Estimated by a model fitted to DFT

ML-predicted r²SCAN+rVV10 gives Nb$_{3}$Ge (111) [Pm$\bar{3}$n] on Mg (0001) [P6$_{3}$/mmc] a work of separation of 2.08 J/m².

ML-predicted r²SCAN+rVV10 predicts that I4/mmm TiGa3(101) on P4/mmm PdHg(101) has a work of separation of 2.34 J/m².

ML-predicted r²SCAN+rVV10 gives WC (11$\bar{2}$0) [P$\bar{6}$m2] on Bi$_{3}$Se$_{4}$ (0001) [R$\bar{3}$m] a work of separation of 1.97 J/m².

ML-predicted r²SCAN+rVV10 gives Ti$_{6}$O (10$\bar{1}$0) [P$\bar{3}$1c] on BeO (10$\bar{1}$0) [P6$_{3}$mc] (remark: this method failed a lab check: work of separation) a work of separation of 1.65 J/m².